Q: What does ML-DFT-r2SCAN give for LaMn8AlSn2Sb2 (space group Fm-3m, No. 225)?
A: The imaginary part of the interband dielectric function at 3 eV is 12.5.

Task: estimate the ML-DFT-r2SCAN result for Ca2Ir3CoAl4 (space group P-4m2, No. 115).
Answer: imaginary part of the interband dielectric function at 3 eV 10.6

Task: estimate the ML-DFT-r2SCAN result for YHf3V3Ga3Ru2 (space group P312, No. 149).
Answer: imaginary part of the interband dielectric function at 3 eV 17.7

Task: estimate the ML-DFT-r2SCAN result for LiAgAuZn (space group R3m, No. 160).
Answer: imaginary part of the interband dielectric function at 3 eV 3.10

Q: What does ML-DFT-r2SCAN give for Hf4Ga8FeCo3 (space group I4mm, No. 107)?
A: The imaginary part of the interband dielectric function at 3 eV is 18.2.

Q: What does ML-DFT-r2SCAN give for Tb2ZrGa6 (space group Fm-3m, No. 225)?
A: The imaginary part of the interband dielectric function at 3 eV is 19.2.

Q: What does ML-DFT-r2SCAN give for Ba2Ag4InGa3 (space group P-4m2, No. 115)?
A: The imaginary part of the interband dielectric function at 3 eV is 4.97.

Task: estimate the ML-DFT-r2SCAN result for Y16NbAl7Ga8 (space group Amm2, No. 38).
Answer: imaginary part of the interband dielectric function at 3 eV 11.7